Neural-network predictions (not calculations)

Compound, Space group, Method, Result
Ca4Y12Ag3Sn2Au, Cmc21, ML-r2SCAN, luminous transmittance of a 10 nm thick film 36.3 %
monoclinic Au8GaMgSn7Ti7, C2, ML-r2SCAN, resistivity–mean free path product along the worst axis 117 ×10⁻¹⁶ Ω m²
orthorhombic RuSb2 (010) on hexagonal CuI (0001)A, -, ML-r2SCAN+rVV10, dipole potential step across the interface -0.28 eV
Zn2HgSiSe3S, Cm, ML-r2SCAN, cV(298 K) 0.291 kJ/(kg K)
K5Pb2S5, C2/m, ML-r2SCAN+rVV10, reflectance at 550 nm 18.5 %
monoclinic AgZn2Ru3Se8 (silver zinc ruthenium selenide), P2/c, ML-r2SCAN, width of the energy range where the principal components of Re ε differ in sign 0.000 eV
Rb3TaTeSe3, R3m, ML-r2SCAN+rVV10 shifted to the HSE06 gap, refractive index at 589 nm (E ⊥ c) 2.32
Sr3Sn, Pm-3m, ML-r2SCAN, magnetization M 0.005 μB/atom
Sr4Ge2Pt3Rh8, I4/mmm, ML-r2SCAN, absorptive part ε2 of the interband dielectric function averaged from 800 to 2500 nm 38.4
tetragonal GaGe3Si4Sr2, P-4m2, ML-r2SCAN, C44 36.3 GPa
tetragonal intermetallic In2AgAu4Al3, P-4m2, ML-r2SCAN, Im ε_inter at ħω = 3 eV 8.6
Rb3Bi, P-3c1, ML-r2SCAN+rVV10 shifted to the HSE06 gap, long-wavelength refractive index 2.91
rhombohedral Li3PoSe3Ta, R3m, ML-r2SCAN shifted to the HSE06 gap, long-wavelength refractive index 2.30
rhombohedral intermetallic Nb3Al24Cu4Ni, R3m, ML-r2SCAN, 400–700 nm absorption cross section per volume of a sphere in water in the small-particle limit 9.2 μm²/μm³
monoclinic Ba4Be4CeLiP7, Cm, ML-r2SCAN, tensile modulus 87 GPa
Ba4La2Ni6O13, Fmmm, ML-r2SCAN, total magnon bandwidth W_mag 117 meV